# Surrogate-model predictions (not first-principles results)

Q: What does ML-DFT-r2SCAN give for a crystalline Nb3VC4/a-Al2O3 stack (remark: a learned potential made the glass; this method failed a lab check)?
A: The effective work function (EWF) is 4.12 eV.

Q: What does ML-DFT-r2SCAN give for a solid solution of bromine in nickel at a temperature of 900 K?
A: The free energy of grain boundary segregation is -1.23 eV.

Task: estimate the ML-DFT-HSE06 result for Zn2GeI6 (P-31m, #162).
Answer: estimated band gap Eg 3.01 eV

Task: estimate the ML-r2SCAN with HSE06 band edges result for W on Ta's site in AlTaO4 (I41md) (in the growth that favours it most) (remark: further charges may be stable).
Answer: formation energy with the Fermi level at midgap 0.09 eV

Task: estimate the ML-r2SCAN with HSE06 band edges result for an O_i center in KFe(CO3)2 (R-3, #148) (in the growth that favours it most) (remark: further charges may be stable).
Answer: formation energy with the Fermi level at midgap 2.69 eV

Q: What does ML-r2SCAN+rVV10 give for AlF (P4/nmm)?
A: The bulk modulus K is 42.5 GPa.

Task: estimate the ML-DFT-HSE06 result for Fe8Ni2Ge (P-6m2, #187).
Answer: estimated band gap Eg 0.00 eV

Q: What does ML-DFT-r2SCAN give for amorphous Si-La-Y-O (cation ratio Si:La:Y = 82:9:9) (remark: a learned potential made the glass)?
A: The estimated gap with tail states is 4.65 eV.

Q: What does ML-DFT-r2SCAN give for CaTi2Nb4N10 (P21/m)?
A: The estimated band gap Eg is 0.94 eV.

Q: What does ML-r2SCAN+rVV10 with HSE06 band edges give for cubic NaBr(110) on a cubic KMgF3(100) substrate?
A: The hole barrier from the film into the substrate is 3.26 eV.

Q: What does ML-r2SCAN+rVV10 give for a-Ta23.4Pb9.1O67.5 (remark: a learned potential made the glass)?
A: The ΔE_form is -2.73 eV/atom.

Q: What does ML-DFT-PBEsol give for Li2LaTa2O7 (I4/mmm, #139)?
A: The bulk modulus K is 141 GPa.

Task: estimate the ML-HSE06 + spin-orbit coupling result for the SiSn (6.25% Sn)/SiGe (37.5% Ge) heterojunction, pseudomorphic on Si0.90625Ge0.09375(001) (remark: this method failed a lab check).
Answer: electron barrier from the first layer into the second layer 0.15 eV

Q: What does ML-r2SCAN+rVV10 give for the body-centered tetragonal In(101)/tetragonal CuGaTe2(110) interface (remark: this method failed a lab check)?
A: The work of separation W_sep is 0.65 J/m^2.

Task: estimate the ML-r2SCAN with HSE06 band edges result for CdSe(0001) covered by IrTe2 (remark: this method failed a lab check).
Answer: electron barrier height 0.19 eV

Task: estimate the ML-DFT-HSE06 result for a Cl_O center in tuite (Ca3(PO4)2) (remark: further charges may be stable).
Answer: trap level Et − Ev (+/0) 5.13 eV

Q: What does ML-r2SCAN+rVV10 give for NiTe2/1L MoS2?
A: The unrelaxed interfacial cleavage energy is 0.30 J/m^2.

Task: estimate the ML-DFT-r2SCAN result for Be2PdSe2S(113) (P-4m2, #115).
Answer: surface energy per unit area 0.65 J/m^2

Task: estimate the ML-DFT-HSE06 result for NaYbCu2F8 (I422, #97).
Answer: estimated band gap Eg 5.30 eV

Q: What does ML-DFT-HSE06 give for CuNiGaF6 (P-31c, #163)?
A: The optical permittivity ε_opt is 2.44.

Task: estimate the ML-r2SCAN+rVV10 with HSE06 band edges result for LiF(001) (rock salt structure) covered by Cr(110).
Answer: electron barrier height 5.62 eV

Task: estimate the ML-HSE06 + spin-orbit coupling result for the GaAsSb (68.75% Sb)/GaAsSb (56.25% Sb) heterojunction, pseudomorphic on GaAs(110) (remark: this method failed a lab check).
Answer: electron barrier from the first layer into the second layer 0.07 eV

Task: estimate the ML-r2SCAN+rVV10 result for FrCsK2Ca4Sb4 (P4mm, #99).
Answer: effective mass of a hole (m*h) 2.60 m_0

Task: estimate the ML-DFT-r2SCAN result for VTe6As2Rh10 (Pc, #7).
Answer: bulk modulus K 140 GPa